Estimated by a model fitted to DFT

Q: What does ML-predicted r2SCAN+rVV10 give for Th (100) on a Na3P (10-10) substrate (remark: this method failed a lab check: work of separation)?
A: The work of separation is 0.81 J/m².

Q: What does ML-predicted r2SCAN+rVV10 give for hexagonal NbN (10-11) on a Ba2ZnN2 (001) substrate (remark: this method failed a lab check: work of separation)?
A: The work of separation is 1.85 J/m².

Q: What does ML-predicted r2SCAN+rVV10 give for Ti2O3 (0001) on a hexagonal BN (0001) substrate (remark: this method failed a lab check: work of separation)?
A: The work of separation is 0.54 J/m².

Q: What does ML-predicted r2SCAN+rVV10 give for Pm-3m MgPd(111) on P63/mmc ZrNi3(0001)?
A: The work of separation is 3.15 J/m².

Q: What does ML-predicted r2SCAN+rVV10 give for Ti6Ge5 (110) on a Nb (100) substrate?
A: The work of separation is 4.15 J/m².

Q: What does ML-predicted r2SCAN+rVV10 give for Fm-3m Al(111) on P213 PdGa(111)?
A: The work of separation is 2.81 J/m².

Task: estimate the ML-predicted r2SCAN+rVV10 result for Hf (0001) on a V2AlC (10-10) substrate.
Answer: work of separation 3.09 J/m²

Task: estimate the ML-predicted r2SCAN+rVV10 result for Sc3InN (100) on a Lu2Ti2O7 (100) substrate (remark: this method failed a lab check: work of separation).
Answer: work of separation 1.83 J/m²

Task: estimate the ML-predicted r2SCAN+rVV10 result for YPt2 (111) on a Co2AlSi2 (11-20) substrate.
Answer: work of separation 3.29 J/m²

Q: What does ML-predicted r2SCAN+rVV10 give for NbB (010) on a Nb3Si (100) substrate?
A: The work of separation is 4.15 J/m².

Task: estimate the ML-predicted r2SCAN+rVV10 result for P-1 CaGe2O5(010) on C2/m MgV2O6(001).
Answer: work of separation 1.05 J/m²

Task: estimate the ML-predicted r2SCAN+rVV10 result for Fm-3m BaF2(110) on P4/nmm SrHBr(001).
Answer: work of separation 0.23 J/m²

Task: estimate the ML-predicted r2SCAN+rVV10 result for CoPt (100) on a Sr3P2O8 (01-12) substrate (remark: this method failed a lab check: work of separation).
Answer: work of separation 0.81 J/m²

Task: estimate the ML-predicted r2SCAN+rVV10 result for Fm-3m ZrB12(110) on Fm-3m Au(100).
Answer: work of separation 2.85 J/m²

Q: What does ML-predicted r2SCAN+rVV10 give for V (110) on top of W5Si3-type Mo5Si3 (101) (remark: this method has passed no lab check, and failed one on pairs that react)?
A: The work of separation is 5.16 J/m².

Q: What does ML-predicted r2SCAN+rVV10 give for Sn (110) on a Ta4AlC3 (0001) substrate?
A: The work of separation is 3.06 J/m².

Task: estimate the ML-predicted r2SCAN+rVV10 result for Ru (10-11) on a CoSn2 (101) substrate.
Answer: work of separation 3.82 J/m²

Q: What does ML-predicted r2SCAN+rVV10 give for V5Si3 (100) on a CaTi2O4 (001) substrate?
A: The work of separation is 2.45 J/m².

Q: What does ML-predicted r2SCAN+rVV10 give for Ru (0001) on a NaCl (110) substrate (remark: this method failed a lab check: work of separation)?
A: The work of separation is 0.71 J/m².

Task: estimate the ML-predicted r2SCAN+rVV10 result for Ni3Sn4 (001) on a KBr (100) substrate (remark: this method failed a lab check: work of separation).
Answer: work of separation 0.32 J/m²

Q: What does ML-predicted r2SCAN+rVV10 give for CuZn (110) on top of molybdenum disilicide-type WSi2 (101) (remark: this method has passed no lab check, and failed one on pairs that react)?
A: The work of separation is 2.9 J/m².

Q: What does ML-predicted r2SCAN+rVV10 give for Mo (110) on a TaRu (101) substrate?
A: The work of separation is 5.67 J/m².

Task: estimate the ML-predicted r2SCAN+rVV10 result for TaMoN (001) on an Ir3Ge7 (100) substrate.
Answer: work of separation 1.72 J/m²

Q: What does ML-predicted r2SCAN+rVV10 give for P4/nmm HfSiS(001) on I4/mcm Ba3SiO5(001) (remark: this method failed a lab check: work of separation)?
A: The work of separation is 0.44 J/m².

Task: estimate the ML-predicted r2SCAN+rVV10 result for Ti5Si4 (001) on a SrHg (110) substrate.
Answer: work of separation 1.83 J/m²

Task: estimate the ML-predicted r2SCAN+rVV10 result for Fm-3m Pt(100) on Pbam Y4C5(010).
Answer: work of separation 4.3 J/m²

Q: What does ML-predicted r2SCAN+rVV10 give for RhSi (110) on a TaP (103) substrate?
A: The work of separation is 2.08 J/m².

Q: What does ML-predicted r2SCAN+rVV10 give for TiSi2 (001) (Cmcm) on an InPO4 (010) substrate (remark: this method failed a lab check: work of separation)?
A: The work of separation is 1.23 J/m².

Task: estimate the ML-predicted r2SCAN+rVV10 result for Ni3Sn4 (100) on a Bi2SiO5 (100) substrate (remark: this method failed a lab check: work of separation).
Answer: work of separation 1.44 J/m²

Q: What does ML-predicted r2SCAN+rVV10 give for Ti2GaN (0001) on a RuB2 (100) substrate?
A: The work of separation is 4.92 J/m².

Q: What does ML-predicted r2SCAN+rVV10 give for P4/mbm V3B2(110) on P-6m2 WN(10-10)?
A: The work of separation is 4.48 J/m².

Q: What does ML-predicted r2SCAN+rVV10 give for BaZnOS (010) on a CaH2 (011) substrate?
A: The work of separation is 0.53 J/m².